Properties predicted by machine learning (not calculations).

When radium gallium phosphide (Ra<sub>3</sub>GaP<sub>3</sub>) (space group I-4m2) is calculated with ML-hybrid DFT (HSE06), the estimated band-gap energy is 0.95 eV.

When the (10-14) Ge<sub>3</sub>N surface (space group R-3m) is calculated with ML-DFT (r2SCAN), the electron work function is 4.74 eV.

We ran ML-optB86b-vdW on the (010) surface of TiS5 (space group Cmcm) and found that its specific surface energy is 0.13 J m-2.

We ran ML-r²SCAN+rVV10 on a-Ga-Ca-Ge-O (cation ratio Ga:Ca:Ge = 46:31:23) (remark: a learned potential made the glass) and found that its dens. is 4.29 g/cm3.

When strontium manganese tin arsenide (Sr<sub>4</sub>Mn<sub>7</sub>SnAs<sub>8</sub>) (space group P1) is calculated with ML-r²SCAN+U (remark: without LO-TO splitting), the maximum zone-center phonon frequency (no LO-TO splitting) is 254 cm⁻¹.

When calcium lanthanum sulfide (Ca<sub>2</sub>LaS<sub>3</sub>) (space group P2/m) is calculated with ML-DFT (r2SCAN), the estimated band-gap energy is 0.00 eV.

We ran ML-DFT (r2SCAN) on silver hafnium oxide (Ag<sub>2</sub>HfO<sub>3</sub>) (space group P6<sub>3</sub>) and found that its bulk modulus is 111 GPa.

When silver yttrium oxide (AgYO<sub>2</sub>) (space group I-42d) is calculated with ML-DFT (r2SCAN), the ε<sub>∞</sub> is 4.23.